The numbers that follow are not calculations or measurements: all are machine-learned estimates of what the specified method would give. Some random noise has been added.

[ML-estimated r2SCAN+rVV10] The relaxed separation work for Co(0001) on N-terminated MoN(112̄0) with 0.62 ML of Cl between them (remark: this method has passed no lab check, and failed one on pairs that react) is 0.8 J/m^2.
For the neutral-state binding energy for the 1NN complex of one Mo atom adsorbed on the sheet with the Hf-on-W substitution in monolayer WS₂, the ML-estimated hybrid DFT (HSE06) value is 1.75 eV.
With the ML-estimated hybrid DFT (HSE06) functional, the binding energy (positive if they attract) (between neutral defects) for a Zr substitutional on Mo next to an interstitial Fe atom in 2H-MoS2 (P63/mmc) works out to 1.5 eV.
Checked the ML-estimated hybrid DFT (HSE06) pair binding energy (energy of the isolated neutral defects minus that of the neutral pair) for the Na_Te substitutional defect in the first coordination shell of the S-on-Mo substitution in monolayer MoTe₂ and got 1.4 eV.
Our ML-estimated hybrid DFT (HSE06) estimate of the interstitial binding energy (relative to the existing neutral cluster and a distant neutral interstitial, positive if bound) for a single F interstitial held at the C4V complex in germanium (Ge) is 2.2 eV.
For diamond-cubic germanium containing an interstitial Co atom attached to the dopant-decorated vacancy In4V (remark: all defects neutral), we find the ML-estimated hybrid DFT (HSE06) binding energy of the added interstitial to be 1.4 eV.
